{"compound": "UMg2K3S6", "space_group": "C2/m, #12", "method": "ML-DFT-r2SCAN", "energy difference from the first conduction band to the next with the same spin [eV]": 0.01}
{"compound": "Cr4NbBaO7", "space_group": "C2, #5", "method": "ML-r2SCAN+U", "energy difference from the first conduction band to the next with the same spin [eV]": 0.15}
{"compound": "Te30H24CoN8O10", "space_group": "P-1, #2", "method": "ML-r2SCAN+rVV10", "energy difference from the first conduction band to the next with the same spin [eV]": 0.12}
{"compound": "MoInNi2O6", "space_group": "C2/m, #12", "method": "ML-r2SCAN+U", "energy difference from the first conduction band to the next with the same spin [eV]": 0.14}
{"compound": "NiNa2CsO2", "space_group": "I4/mmm, #139", "method": "ML-DFT-r2SCAN", "energy difference from the first conduction band to the next with the same spin [eV]": 0.31}
{"compound": "C13H20I2N4Ni", "space_group": "C2, #5", "method": "ML-r2SCAN+rVV10", "energy difference from the first conduction band to the next with the same spin [eV]": 0.09}
{"compound": "Na2K2OsO4", "space_group": "C2/m", "method": "ML-DFT-r2SCAN", "energy difference from the first conduction band to the next with the same spin [eV]": 0.06}
{"compound": "Ni2CoO4", "space_group": "I41/amd, #141", "method": "ML-r2SCAN+U", "energy difference from the first conduction band to the next with the same spin [eV]": 0.05}